# Approximate values from a learned model for real and hypothetical materials (not first-principles results)

We ran an ML model of the study of adsorption in HSE06 (starting from r2SCAN's structures) on the Sc2Ir5Rh5 (0001) surface [P-6m2] and found that its adsorption energy of O by HSE06 is -0.31 eV. When the N_i defect in LiGe2N3 [Cmc2_1] is calculated with ML-r2SCAN with HSE06 band edges (remark: further charges may be stable), the transition level above valence band (0/-1) is 2.98 eV. We ran ML-r2SCAN meta-GGA on Hf3Tl on an a-Al2O3 substrate (remark: a learned potential made the glass; this method failed a lab check) and found that its effective work function is 3.76 eV. We ran ML-r2SCAN meta-GGA on Ce2CdO2Se2 [P4_2/nmc] (300 K) and found that its isotopically pure lattice thermal conductivity is 3.7 W/(m K). When RuMnSn [Pnma] is calculated with ML-r2SCAN meta-GGA, the formation energy is -0.12 eV/atom. When monolayer Bi2Se3 on Ag(110) is calculated with ML-r2SCAN+rVV10, the unrelaxed work of separation is 0.84 J/m². We ran ML-r2SCAN+rVV10 on the Mg4TeSeS2 (001) surface [I-42d] (from the bulk band edges) and found that its ionization energy is 6.88 eV. We ran ML-r2SCAN meta-GGA on BaYO(BO3) [Ama2] and found that its shear modulus is 43.2 GPa. When the neutral V_N defect in YHfZr2N4 [R3m] (N-rich regime) is calculated with ML-r2SCAN meta-GGA, the formation energy is 3.75 eV. We ran ML-r2SCAN meta-GGA on Ca3AuSi3 [C2/m] and found that its formation energy is -0.67 eV/atom. We ran ML-r2SCAN meta-GGA on Sc4UTl2O12 [R-3] and found that its electronic permittivity by r2SCAN is 5.22. We ran ML-r2SCAN+rVV10 on the RhGeSe (100) surface [P2_1/m] and found that its surface energy is 0.89 J/m2. When the Ca5Al7BiPt6 (010) surface [Fdd2] is calculated with ML-r2SCAN meta-GGA, the surface energy is 1.04 J/m2. We ran ML-r2SCAN+rVV10 with HSE06 band edges on hexagonal CdS (10-10) with a Ti (10-10) overlayer (remark: this method failed a lab check) and found that its electron barrier is 0.13 eV. We ran ML-r2SCAN meta-GGA on β-Ga2O3 (001) covered by Ni3Sn4 and found that its interface energy is 1.37 J/m². We ran ML-HSE06 + SOC on the SiGe (25% Ge)/Si0.40625Ge0.53125Sn0.0625 heterojunction, coherently strained to (110)-oriented Ge (remark: this method failed a lab check) and found that its hole barrier from the first layer into the second is -0.22 eV.